Machine-learning estimates, not calculations

According to ML-predicted r²SCAN+rVV10, the α-Ti3AlC2 (0001)/bcc K (100) interface has an interface separation energy of 0.9 J/m^2.
According to ML-predicted r²SCAN+rVV10, P4mm PbTiO3(100) on P-3m1 La2O2Se(0001) has an interface separation energy of 1.7 J/m^2.